Predictions of a model fitted to DFT for known or invented materials:

ML-r2SCAN+U+rVV10 run on Cs2KNiGe2Cl9 [No. 47], at a temperature of 300 K finished: lattice thermal conductivity without isotope scattering = 0.53 W/m-K
ML-r2SCAN+rVV10 run on a-Ta16Ag13As17Te54 (at.%) (remark: a learned potential made the glass) finished: ΔEf = -0.08 eV/atom
ML-r2SCAN run on Li2MgMn2O6 [No. 20] finished: predicted bandgap = 2.49 eV
ML-r2SCAN+rVV10 with HSE06 band edges run on Pt(001) on BiOCl(001) (matlockite structure) finished: electron Schottky barrier = 0.32 eV
ML-HSE06+SOC run on Al0.25Ga0.75As0.8125Sb0.1875/In0.25Al0.25Ga0.5As0.0625P0.9375 heterojunction, pseudomorphic on GaAs(001) (remark: this method failed a lab check) finished: valence band lineup (Al0.25Ga0.75As0.8125Sb0.1875 measured from In0.25Al0.25Ga0.5As0.0625P0.9375) = 0.69 eV
ML-r2SCAN run on Sr2Pd9Sb3 [No. 15], (11-1) surface plane finished: work function φ = 3.53 eV
ML-r2SCAN with HSE06 band edges run on Pd3P/AlGaSb2(001) Schottky junction (remark: this method failed a lab check) finished: electron Schottky barrier = 0.51 eV
ML-HSE06 run on La3Ta20Fe6C25 [No. 10] finished: predicted bandgap = 0.00 eV
ML-r2SCAN+rVV10 run on Sb2Se [No. 164] finished: orientation-averaged linear expansion coefficient α(300 K) = 15.6 ppm/K
ML-r2SCAN+rVV10 run on C16H28N2O4 [No. 2] finished: enthalpy of formation = -0.29 eV/atom
ML-r2SCAN+rVV10 run on Ba2NiH4 [Pnma] finished: mh* = 3.4 m_e
an ML model of the study of a defect (r2SCAN, against HSE06's band edges) run on HgMgSi2N4 [No. 82], carbon substituting for nitrogen (remark: further charges may be stable) finished: defect formation enthalpy at mid-gap EF under the growth conditions most favourable to the defect = 4.51 eV